README: all listed values are machine-learned estimates of what the stated method would give and should not be cited as calculations or measurements. Some random noise has been added.

The short answer is that the surrogate HSE06 pairing energy (isolated neutral defects minus neutral pair, positive if bound) for a defect pair in SrTiO3 (I4/mcm) with substitutional As on the O site next to an interstitial F atom is 1.4 eV.
Surrogate r2SCAN predicts the relaxed separation work (lower of the values for leaving the impurity on the film or on the substrate) for Fe(110) deposited over 7.9 S atoms per square nanometre on CuAl2-type Ni2B(101) (remark: not checked against measurements) to be 1.5 J/m2.
The surrogate r2SCAN result for the best-site segregation energy (interface minus semiconductor interior) of Sc at an interstitial site at the plane of contact between Pt3Si and SiGe(110) (remark: an idealized interface) is about -3.05 eV.
In the case of the H_i defect directly beside Na at an interstitial site in rhombohedral LaAlO3 (remark: all defects neutral), the defect-pair binding energy from surrogate HSE06 is 1.23 eV.
